Note: every value here is a machine-learned estimate of the named method's result; none was calculated or measured. Some random noise has been added.

For an extra O atom between lattice sites at the interface that Ge(110) forms with IrGe (remark: an idealized interface), the segregation energy (best interface site versus semiconductor bulk, negative values favour pile-up) at the ML-DFT-r2SCAN level of theory is -1.30 eV.
At the ML-DFT-r2SCAN level, the energy of segregation (dopant at the optimal interface site minus dopant in the semiconductor) for the Bi (arsenic type)/Ge(111) interface with a substitutional Si atom (remark: an idealized interface) is 0.1 eV.
As for an interface between Hf3Si2 (U3Si2 type) and Si(111) containing N occupying one Si site (remark: an idealized interface), the segregation energy (final minus initial energy as the dopant leaves the semiconductor interior for the best interface site) with ML-DFT-r2SCAN comes out at -2.6 eV.
For the segregation energy (negative when the best interface site is more stable than a site inside the semiconductor) for a single Pd interstitial located at the Si(100)/Mo3Ga boundary (remark: an idealized interface), the ML-DFT-r2SCAN value is about -2.07 eV.
Question: For a substitutional Zn atom at the boundary between Si(111) and a film of Ru (hcp) (remark: an idealized interface), what is the interfacial segregation energy in ML-DFT-r2SCAN? Answer: -1.7 eV.
For the interfacial segregation energy (energy at the preferred interface site, taking the semiconductor interior as zero) for one N atom in an interstitial position at the interface of Pd2Ga on Si(110) (remark: an idealized interface), the ML-DFT-r2SCAN value is -1.4 eV.
